The (112) surface of YScAs2 (P4/nmm) was studied in ML-r2SCAN+rVV10, where its vacuum work function equals 4.12 eV. Within ML-r2SCAN+rVV10, a NiAl(110) contact to PtS2 monolayer is found to have an unrelaxed interfacial cleavage energy of 1.35 J/m^2. Within ML-r2SCAN+rVV10, C14H24N6Cs2 (P-1) is found to have an effective mass of holes of 6.5 m_e. melt-quenched amorphous titanium tantalum niobium oxide (Ta/(Ti+Ta+Nb) = 0.37, Nb/(Ti+Ta+Nb) = 0.08) was studied in ML-r2SCAN+rVV10 (remark: a learned potential made the glass), where its elastic modulus (E) equals 103 GPa. LaAl0.5Sc0.5O3/YGaO3, pseudomorphic on CaTiO3(001) was studied in an ML model of a dielectric-dependent hybrid with spin–orbit coupling (remark: this method failed a lab check), where its conduction band offset ΔE_c (positive if lower in the first layer) equals -0.46 eV. Fe12SiB5 (I422) was studied in ML-r2SCAN, where its plasma energy ħω_p equals 3.16 eV. The (1 0 -1) surface of Ba3Al4O9 (P-1) (from the bulk band edges) was studied in ML-r2SCAN, where its E_vac − E_VBM equals 5.09 eV. NbGa3 on β-Ga2O3(001) was studied in ML-r2SCAN with HSE06 band edges (remark: this method failed a lab check), where its n-SBH equals 0.74 eV. The (1 0 0) surface of Ca3Ti16Al4ZnO8 (I-4m2) was studied in ML-r2SCAN, where its vacuum work function equals 3.35 eV. Hf3NbFeSi3 (R3m) was studied in ML-r2SCAN, quasi-harmonic to first order, where its mean linear thermal expansion coefficient at 300 K from r2SCAN equals 7.0 ppm/K. Y2In3GaAl4 (P-4m2) was studied in ML-r2SCAN, where its plasma energy ħω_p equals 4.57 eV. Fm-3m Pd(111) on P63/mmc BaNiO3(10-10) was studied in ML-r2SCAN+rVV10 (remark: this method failed a lab check), where its work of separation equals 0.97 J/m^2. Within ML-r2SCAN, orthorhombic inverse perovskite Ca3SiO (Pnma) is found to have an electronic dielectric permittivity ε_el (r2SCAN meta-GGA) of 13.3. Within ML-HSE06, B13C3N12 (P-6) is found to have a predicted band gap E_g of 1.19 eV. Ir and V on each other's sites in Zr2V3Ir (P63/mmc) (charge: 0) was studied in ML-r2SCAN, where its swap energy ΔE_swap for two nearby atoms equals 0.89 eV. Within ML-DD-r2SCANH, Al3O4(OH) (Cc) is found to have a predicted band gap E_g of 9.90 eV.